Estimates, from a fitted model

# ML-estimated formation enthalpy per atom [eV/atom]; ML-estimated Debye temperature [K]
Re3N7: 0.21 389
AlFO: -3.73 828
Nd3Sb11: -0.61 203
AgP: -0.02 235
YH3Se3 (P63/m, no. 176): -0.81 216
beryllium diphosphide (BeP2): -0.44 675
lutetium(III) bromide (LuBr3): -2.12 136
FeLaS3: -1.56 295
SNb2: -0.75 368
Re2V: -0.14 354
W2Rb3C3N7: -0.38 209
Eu0.0882Ba1.6758H2.529I (P-3m1): -1.10 194
Ba3Br2F12: -2.64 204
BiClO3: -0.48 204
CuAlP (Cmcm, no. 63): -0.43 404
Mg32Ge16O65: -2.69 647